Every entry in this file is a machine-learned estimate of what the listed functional would return, not a calculated or measured result. Some random noise has been added.

For an interstitial B atom sitting between the Ca5Ge3 film and the SiGe(001) surface (remark: an idealized interface), the ML-r2SCAN segregation energy (dopant energy at the best interface site minus that inside the semiconductor) is -2.6 eV.
ML-r2SCAN work of separation (relaxed, with the impurity staying on whichever surface gives the lower energy) for TaB(111) (CrB structure) covered first with a sheet density of 4.1e14 Cl atoms per cm² and then with NiAl(110) (remark: not checked against measurements): 0.43 J/m².
ML-HSE06 predicts the interstitial trapping energy (energy before capture minus energy after, neutral charge states throughout) for a cluster of two Mg substituted next to a vacancy in Si after capturing an interstitial Pd atom to be 2.13 eV.
Within ML-r2SCAN+rVV10, the relaxed work of separation for an overlayer of CuAu(101) on SiC(10-10) (4H structure) with H at 0.70 monolayer coverage at the buried interface (remark: this method failed its lab check) comes to 0.4 J/m2.
According to ML-r2SCAN, the minimum segregation energy (interface minus semiconductor interior, at the most favourable site) for the Sn_Si substitutional defect at the junction of NbNi3 and Si(111) (remark: an idealized interface) equals -0.1 eV.
